* tetragonal CaHgCd₂S₄ (I4̄2m, No. 121), antisite Hg on the Cd sublattice (Hg(Cd)), in the growth that favours it most: ML-r2SCAN+rVV10 with HSE06 band edges (remark: further charges may be stable) formation energy with Fermi level in mid gap 0.05 eV
* trigonal YF₃ (P3̄c1, No. 165), Hf substituting for Y (Hf(Y)), in the growth that favours it most: ML-r2SCAN with HSE06 band edges (remark: further charges may be stable) formation energy with Fermi level in mid gap -1.72 eV